Estimates, from a fitted model

compound | ML-estimated incompressibility [gigapascals]
Na3V4Co3Te4O24 | 53
CsGa | 13.6
EuH4Cl3N | 24.3
YMg2Ni | 55
CaCd(GeO3)2 | 104
Ca0.98Cd0.02O | 113
NaTi2InO6 | 145
Zr6Ga16Pt7 | 147
Fe2YO2Co2Se2 [No. 139] | 83
Mn2S7 | 45.7
La3ZnSb2O9 | 101
ZrV2S7 | 32.6
SrZn2Bi2 | 44.5
Lu2Hf2O7 (lutetium hafnate) | 175
ReRuCoZn [No. 194] | 247
Pd2W3N | 346